Estimates, from a fitted model

Columns: ML-estimated elastic constant C12 [GPa]; ML-estimated Young's modulus [gigapascals]; ML-estimated volume per atom [Å³]; ML-estimated bulk modulus [GPa]
TlSe2 | 17 27.9 28 24.6
Ni3Sc | 120 182 12.8 150
TlNaSe2 [No. 122] | 20 26.9 27 24.6
AgCdF3 | 58 54 14.2 72
Ce0.3Nd0.7O1.875 | 100 176 14.6 145
Y0.9Fe5.52Co0.48Al6 | 60 202 14.0 135
Zr0.3Ta0.7 | 110 93 19.8 146
Cr3Si4Ni6Pd3Pt | 150 197 12.6 191